Machine-learning estimates, not calculations

formula, functional, remark, work of separation [J/m²]
P63mc CuI(10-10) on Fm-3m PbF2(111), ML-estimated r2SCAN+rVV10, -, 0.4
P4/mmm TiAl(110) on P63/mmc Ti(10-11), ML-estimated r2SCAN+rVV10, -, 3.9
Mg(0001)/LiTaO₃(112̄0) (lithium niobate structure), ML-estimated r2SCAN+rVV10, this method failed a lab check: a work of adhesion's change between two substrates, 1.1
W(110) [Im3̄m] on a tetragonal V₃B₂(100) substrate, ML-estimated r2SCAN+rVV10, -, 5.9
Cmc21 WP2(010) on R32 Ni3Se2(10-11), ML-estimated r2SCAN+rVV10, -, 1
I4/mmm Sr2TiO4(001) on I-42m Ag2ZnSnS4(001), ML-estimated r2SCAN+rVV10, -, 0.8
hexagonal Zr(0001) on a cubic LuIr₂(100) substrate, ML-estimated r2SCAN+rVV10, -, 4.5
trigonal Pr₂O₃(0001) on a rhombohedral Ba₂PCl(101̄4) substrate, ML-estimated r2SCAN+rVV10, -, 0.8